Calculated results with some random noise added

We ran approximate r2SCAN on As in interstitial configuration, q = +3 in HfO2 (monoclinic) and found that its migration barrier (along [1 0 1]) is 3.18 eV. We ran approximate HSE06 on the +2 state of Mg(i) in InP (zinc-blende) and found that its migration enthalpy (in all three dimensions) is 0.82 eV.